Estimates for ideal, clean interfaces

ML-r²SCAN+rVV10 run on Mo3Ge (100) covered by LaSe (100) finished: work of separation per unit area = 2.08 J/m2
ML-r²SCAN+rVV10 run on Pd4S (100) covered by tetragonal YSi2 (101) finished: work of separation per unit area = 3.66 J/m2
ML-r²SCAN+rVV10 run on MgPd (111) covered by HfTe5 (010) finished: work of separation per unit area = 1.14 J/m2
ML-r²SCAN+rVV10 run on F-43m LiAlGe(110) on P41212 SiO2(100) finished: work of separation per unit area = 2.19 J/m2